Estimates, from a fitted model

# ML-estimated Debye temperature [K]; ML-estimated shear modulus G [GPa]; ML-estimated enthalpy of formation ΔH_f [eV/atom]; ML-estimated volume per atom [Å^3]; ML-estimated bulk modulus K [GPa]
Te₂Be is 255 27.9 -0.31 24.4 47
PbAgTb is 225 37.9 -0.47 24.5 68
Tl₅RbSe₃ is 106 8.8 -0.52 32.0 18
Ti₆Sn₆Mg is 358 59 -0.42 19.71 100
Mg₁.₆₄Ge₀.₃₆Pb is 211 21.3 -0.19 25.2 41
IrMo₆Co₆ is 415 100 -0.08 13.15 270
RuTa₃ is 320 105 -0.30 16.78 240
Li2HC is 602 26.5 -0.27 9.87 29